These calculated values have been blurred a little, so none is exact.

In the case of diffusion of the S(O)-v(O) complex in HfSiO₄ (I4₁/amd, No. 141, zircon-type, +2 charge state), the Em (3D) from approximate r2SCAN is 2.14 eV.
With the approximate r²SCAN+rVV10 with HSE06 band edges functional, the VBO (AlGa₃N₄ − SiC) for Cm AlGa3N4(010) [wurtzite (11-20)] on 4H SiC(11-20) works out to -1.3 eV.
Modelling a complex of the C interstitial and the F interstitial in diamond cubic Si with approximate HSE06, one finds that the association energy (neutral pair from neutral constituents, positive means attraction) is about 2.10 eV.
Our approximate HSE06 estimate of the association energy ((Al(Ti)-Nb(Ti))[0] from Al(Ti)[1-] + Nb(Ti)[1+], positive means attraction) for Al on Ti's site next to Nb on Ti's site in rutile TiO2 (P42/mnm) (remark: sensitive to the host's soft mode) is 0.01 eV.
The predicted separation work for SrHg(110)/LiTl(110), using approximate r²SCAN+rVV10, is 0.85 J m⁻².
Method: approximate HSE06; property: trap depth Ec − Et (4-/6-); structure: Sn on Hf's site next to a vacancy of Hf in monoclinic HfO2 (P21/c) (remark: Sn_Hf–v_Hf(-4) may not be converged; some electrons of Sn_Hf–v_Hf(-6) may be the host's own; Sn_Hf–v_Hf(-6) may not be converged; Sn_Hf–v_Hf can rearrange into a lower defect; the host may rearrange around Sn_Hf–v_Hf(-6)); value: about 0.61 eV.
For the association energy (neutral pair from neutral constituents, positive means attraction) of a complex of Ga at the Cd position and a missing Te atom in zinc-blende CdTe, approximate HSE06 yields 0.80 eV.
In this work, the trap level Et − Ev (0/1-) for a complex of C at the Al position and a missing Al atom in corundum (Al₂O₃) at the approximate PBE0 level is about 1.70 eV.
